Neural-network predictions.

ML-DFT (r2SCAN) run on a-SiO2/(Be,Tm)O_x/a-HfO2 (Be:Tm = 50:50 in the interlayer) (remark: a learned potential made the glass; this method failed a lab check; the HfO2 is largely crystalline) finished: ΔVt = -0.133 V
ML-DFT (r2SCAN) run on a-SiO2/(Dy,Ta)O_x/a-HfO2 (Dy:Ta = 75:25 in the interlayer) (remark: a learned potential made the glass; this method failed a lab check; the HfO2 is largely crystalline) finished: ΔVt = -0.268 V
ML-DFT (r2SCAN) run on amorphous SiO2/HfO2 with an oxide layer of 75% La and 25% Nd (remark: a learned potential made the glass; this method failed a lab check; the HfO2 is largely crystalline) finished: ΔVt = -0.631 V
ML-DFT (r2SCAN) run on a-SiO2/(Tc,P)O_x/a-HfO2 (Tc:P = 50:50 in the interlayer) (remark: a learned potential made the glass; this method failed a lab check; the HfO2 is largely crystalline) finished: ΔVt = -0.333 V
ML-DFT (r2SCAN) run on amorphous SiO2/HfO2 with an oxide layer of 50% Ac and 50% Ce, at 10.9×10¹⁴ cations/cm² (remark: a learned potential made the glass; this method failed a lab check; the HfO2 is largely crystalline) finished: ΔVt = -0.540 V
ML-DFT (r2SCAN) run on a-SiO2/(Cs,Mo)O_x/a-HfO2 (Cs:Mo = 75:25 in the interlayer) (remark: a learned potential made the glass; this method failed a lab check; the HfO2 is largely crystalline) finished: ΔVt = -1.741 V
ML-DFT (r2SCAN) run on a-SiO2/(Mo,Al)O_x/a-HfO2 (Mo:Al = 75:25 in the interlayer) (remark: a learned potential made the glass; this method failed a lab check; the HfO2 is largely crystalline) finished: ΔVt = -0.076 V
ML-DFT (r2SCAN) run on a-SiO2/(V,Ba)O_x/a-HfO2 (V:Ba = 75:25 in the interlayer) (remark: a learned potential made the glass; this method failed a lab check; the HfO2 is largely crystalline) finished: ΔVt = -0.594 V
ML-DFT (r2SCAN) run on a-SiO2/(In,Ce)O_x/a-HfO2 (In:Ce = 75:25 in the interlayer) (remark: a learned potential made the glass; this method failed a lab check; the HfO2 is largely crystalline) finished: ΔVt = -0.244 V
ML-DFT (r2SCAN) run on amorphous SiO2/HfO2 with an oxide layer of 75% Nd and 25% W (remark: a learned potential made the glass; this method failed a lab check; the HfO2 is largely crystalline) finished: ΔVt = -0.427 V
ML-DFT (r2SCAN) run on a-SiO2/(Cs,Ca)O_x/a-HfO2 (Cs:Ca = 50:50 in the interlayer) (remark: a learned potential made the glass; this method failed a lab check; the HfO2 is largely crystalline) finished: ΔVt = -1.612 V
ML-DFT (r2SCAN) run on a-SiO2/(Mo,Pa)O_x/a-HfO2 (Mo:Pa = 75:25 in the interlayer) (remark: a learned potential made the glass; this method failed a lab check; the HfO2 is largely crystalline) finished: ΔVt = -0.256 V
ML-DFT (r2SCAN) run on a-SiO2/(Ba,Ga)O_x/a-HfO2 (Ba:Ga = 75:25 in the interlayer) (remark: a learned potential made the glass; this method failed a lab check; the HfO2 is largely crystalline) finished: ΔVt = -1.064 V
ML-DFT (r2SCAN) run on a-SiO2/(Th,Ba)O_x/a-HfO2 (Th:Ba = 75:25 in the interlayer) (remark: a learned potential made the glass; this method failed a lab check; the HfO2 is largely crystalline) finished: ΔVt = -0.715 V
ML-DFT (r2SCAN) run on a-SiO2/(Mo,Sm)O_x/a-HfO2 (Mo:Sm = 75:25 in the interlayer) (remark: a learned potential made the glass; this method failed a lab check; the HfO2 is largely crystalline) finished: ΔVt = -0.301 V
ML-DFT (r2SCAN) run on a-SiO2/(Ho,W)O_x/a-HfO2 (Ho:W = 50:50 in the interlayer) (remark: a learned potential made the glass; this method failed a lab check; the HfO2 is largely crystalline) finished: ΔVt = -0.187 V
ML-DFT (r2SCAN) run on a-SiO2/(Ce,Ca)O_x/a-HfO2 (Ce:Ca = 75:25 in the interlayer) (remark: a learned potential made the glass; this method failed a lab check; the HfO2 is largely crystalline) finished: ΔVt = -0.546 V
ML-DFT (r2SCAN) run on a-SiO2/(Sm,Te)O_x/a-HfO2 (Sm:Te = 75:25 in the interlayer) (remark: a learned potential made the glass; this method failed a lab check; the HfO2 is largely crystalline) finished: ΔVt = -0.492 V
ML-DFT (r2SCAN) run on a-SiO2/(La,Mo)O_x/a-HfO2 (La:Mo = 50:50 in the interlayer) (remark: a learned potential made the glass; this method failed a lab check; the HfO2 is largely crystalline) finished: ΔVt = -0.442 V
ML-DFT (r2SCAN) run on a-SiO2/(Al,Zr)O_x/a-HfO2 (Al:Zr = 50:50 in the interlayer) (remark: a learned potential made the glass; this method failed a lab check; the HfO2 is largely crystalline) finished: ΔVt = 0.038 V
ML-DFT (r2SCAN) run on a-SiO2/(Mg,Li)O_x/a-HfO2 (Mg:Li = 75:25 in the interlayer) (remark: a learned potential made the glass; this method failed a lab check; the HfO2 is largely crystalline) finished: ΔVt = -0.532 V
ML-DFT (r2SCAN) run on a-SiO2/(Sm,W)O_x/a-HfO2 (Sm:W = 50:50 in the interlayer) (remark: a learned potential made the glass; this method failed a lab check; the HfO2 is largely crystalline) finished: ΔVt = -0.297 V
ML-DFT (r2SCAN) run on amorphous SiO2/HfO2 with an oxide layer of Th, at 10.9×10¹⁴ cations/cm² (remark: a learned potential made the glass; this method failed a lab check; the HfO2 is largely crystalline) finished: ΔVt = -0.413 V
ML-DFT (r2SCAN) run on a-SiO2/(Gd,Te)O_x/a-HfO2 (Gd:Te = 75:25 in the interlayer) (remark: a learned potential made the glass; this method failed a lab check; the HfO2 is largely crystalline) finished: ΔVt = -0.466 V